Values estimated by a neural network for known or invented materials.

Calculations on Zr3H28C32O17 (space group Ibam, orthorhombic) with ML-r2SCAN+rVV10 yield a transverse sound speed of 2.2 km/s.